Machine-learning estimates for possibly hypothetical materials:

With ML-HSE, we obtain for triclinic sodium lithium iron oxide Na₈Li₉Fe₄O₁₆ [P1̄] a predicted band gap of 1.6 eV.
With ML-HSE, we obtain for cubic intermetallic ScYNiGa [F4̄3m] a predicted band gap of 0.0 eV.